Values estimated by a neural network for real and hypothetical materials (not first-principles results):

## S<sub>2</sub>Y<sub>4</sub>Zn [No. 63]
ML-r2SCAN results
intrinsic resistivity at 300 K: 94 μΩ cm

## Tl23CuV4Cl32 [Cmmm]
ML-HSEsol results
predicted bandgap energy: 2.34 eV

## amorphous Ge25Ga20Te55
ML-r²SCAN+D3 results
remark: a learned potential made the glass
predicted band gap excluding tail states: 1.12 eV

## CaRu/amorphous SiO<sub>2</sub>
ML-r2SCAN results
remark: a learned potential made the glass; this method failed a lab check
Φ<sub>m</sub>,eff: 3.01 eV